# A fitted model's guesses for materials that may not exist (not first-principles results)

At the ML-r2SCAN+rVV10 level, CdBaSe2 in R-3m (300 K) shows a phonon thermal conductivity of the isotopically pure crystal of 1.00 W/mK. At the ML-r²SCAN level, PdAuNbTe6 in P21/m shows a ħω_p of 1.91 eV. According to ML-r2SCAN+rVV10, a-S0.51Ge0.28Sb0.21 (remark: a learned potential made the glass) has a mass density (ρ) of 3.91 g/cm^3. At the ML-r2SCAN+rVV10 level, one boron and one strontium atom with their lattice sites swapped in Li2Sr3Ba2BAs5 in Pmm2 (charge: 0) shows an antisite pair formation energy (nearby sites) of 4.72 eV. At the ML-r2SCAN+rVV10 level, a-ZnGaInOx (Zn:Ga:In = 68:17:15) (remark: a learned potential made the glass) shows a mass density (ρ) of 5.72 g/cm^3. At the ML-HSE06 + SOC level, GaAs0.25Sb0.75/In0.5625Ga0.4375As0.75P0.25 on InP(001) (remark: this method failed a lab check) shows a valence band discontinuity ΔE_v (positive if higher in GaAs0.25Sb0.75) of 0.69 eV. At the ML-r²SCAN level, Sr6Zr2TiSn2PtO18 in R3m (remark: without LO-TO splitting) shows a highest Γ-point phonon frequency of 833 cm-1. According to ML-r2SCAN+rVV10, GaCd2AgSe4(100) in P2_1/c has a γ_surf of 0.41 J/m2.